Q: What does ML-r2SCAN+rVV10 give for glassy zinc titanium oxide (Zn$_{0.67}$Ti$_{0.33}$O$_{1.33}$) (remark: a learned potential made the glass)?
A: The E-modulus is 99 GPa.